Calculated results with some random noise added

{"formula": "3C-carborundum", "case": "Al interstitial migration, triply positive", "xc": "approximate DFT-r2SCAN", "migration energy (E_m) for three-dimensional transport [eV]": 3.13}
{"formula": "β-gallium sesquioxide", "case": "O-vacancy-assisted migration of O-site F, triply positive", "xc": "approximate DFT-r2SCAN", "remark": "The guest and the vacancy have formal charges of one sign, so they may repel, and be kept together only by the definition", "energy barrier for migration along [0 1 0] [eV]": 1.14}
{"formula": "zinc blende ZnSe", "case": "Br interstitial migration, singly positive", "xc": "approximate DFT-HSE06", "migration energy (E_m) for three-dimensional transport [eV]": 0.64}
{"formula": "bcc wolfram", "case": "W-vacancy-assisted migration of W-site Pd", "xc": "approximate DFT-r2SCAN", "migration energy (E_m) for three-dimensional transport [eV]": 1.58}
{"formula": "bulk 2H-tungsten(IV) selenide", "case": "Zn interstitial migration, net charge 0", "xc": "approximate DFT-HSE06", "E_mig within the (0 0 1) plane [eV]": 1.13}
{"formula": "rutile titanium(IV) oxide", "case": "Ti-vacancy-assisted migration of Ti-site Mg, net charge -6", "xc": "approximate DFT-HSE06", "remark": "1 of the search's elastic bands or relaxations gave no result, which could hide a lower path; The guest and the vacancy have formal charges of one sign, so they may repel, and be kept together only by the definition", "migration energy (E_m) for three-dimensional transport [eV]": 1.52}
{"formula": "GeO2", "sg": "P3121", "case": "N migration by the interstitial mechanism, α-quartz, charge +3", "xc": "approximate DFT-r2SCAN", "energy barrier for migration along [0 0 1] [eV]": 1.08}
{"formula": "bixbyite scandium sesquioxide", "case": "O-vacancy-assisted migration of O-site N, singly negative", "xc": "approximate DFT-r2SCAN", "migration energy (E_m) for three-dimensional transport [eV]": 2.62}
{"formula": "wurtzite zinc monoxide", "case": "Zn-vacancy-assisted migration of Zn-site Sc, singly negative", "xc": "approximate DFT-HSE06", "E_mig within the (0 0 1) plane [eV]": 1.32}
{"formula": "wurtzite aluminium nitride", "case": "Ge interstitial migration, net charge 0", "xc": "approximate DFT-r2SCAN", "E_mig within the (0 0 1) plane [eV]": 0.8}
{"formula": "zinc blende indium monophosphide", "case": "Al interstitial migration, singly positive", "xc": "approximate DFT-HSE06", "migration energy (E_m) for three-dimensional transport [eV]": 1.52}
{"formula": "hexagonal lanthanum sesquioxide", "case": "Pd interstitial migration, net charge 0", "xc": "approximate DFT-HSE06", "E_mig within the (0 0 1) plane [eV]": 0.11}
{"formula": "tetragonal strontium titanium trioxide", "case": "Ga interstitial migration, triply positive", "xc": "approximate DFT-r2SCAN", "migration energy (E_m) for three-dimensional transport [eV]": 0.54}
{"formula": "orthorhombic nickel monosilicide", "case": "Ni-vacancy-assisted migration of Ni-site Co", "xc": "approximate DFT-r2SCAN", "energy barrier for migration along [0 1 0] [eV]": 3}
{"formula": "fcc gold", "case": "F interstitial migration", "xc": "approximate DFT-r2SCAN", "migration energy (E_m) for three-dimensional transport [eV]": 0.74}
{"formula": "YF3", "sg": "Pnma", "case": "Na migration by the interstitial mechanism, orthorhombic, charge +1", "xc": "approximate DFT-r2SCAN", "energy barrier for migration along [0 1 0] [eV]": 1.38}